Estimates, from a fitted model

ML-estimated bandgap [eV]
Ba4Al4OsSe12: 1.55
Ge0.46Sn0.54O2: 3.96
Cs0.6Rb1.4ZnBr4 (space group Pna21): 5.13
Rb2MoSe0.3Cr0.7O6: 2.52
Nd4HgGe4S15: 2.55
AgZnPSe4: 2.13
CsMg2B3O7: 6.96
DySBr: 3.58
Sn0.3Pb0.7S: 0.77
Rb2RuBr3Cl3: 1.51
GaKS3: 2.81
KTiAg3Se4: 1.65
KSb0.9Al0.1: 0.81
Li0.92Rb0.08Si2N3: 6.17
GePb2I6: 2.03
Co2AsClO2.4Se1.6: 2.02
Zn0.07Cd0.93Se: 1.77
Ag3Co(CAs)6: 1.88
Cs2PdBr3.26Cl0.74: 1.86
KPb2Br5: 3.47
Ge0.9Zr0.1Se2: 1.84
MgCl0.06Si0.94O3: 8.16
CaTi(BS3)2: 1.46
Y3AlS6: 3.09